Surrogate-model predictions

Pm-3n Mo3Ge(100) on P213 RuGe(110) | ML-r2SCAN+rVV10 (remark: this method failed a lab check: work of separation) | work of separation: 3.78 J/m²
P6/mmm YGa2(11-20) on Fm-3m Cs2SnCl6(111) | ML-r2SCAN+rVV10 (remark: this method failed a lab check: work of separation) | work of separation: 1.12 J/m²